Q: What does ML-r2SCAN give for Ti3CoC (space group P321)?
A: The predicted VBM–CBM gap is 0.00 eV.

Q: What does ML-r2SCAN give for Ti₃Hf₁₆Y (space group Pmmm)?
A: The predicted VBM–CBM gap is 0.00 eV.

Task: estimate the ML-r²SCANh result for CaY2Co2Ge3O12 (space group I41/acd).
Answer: predicted VBM–CBM gap 3.33 eV

Q: What does ML-r²SCAN+rVV10 give for C₄₀H₂₄CuN₆O₆ (space group P-1)?
A: The predicted VBM–CBM gap is 1.56 eV.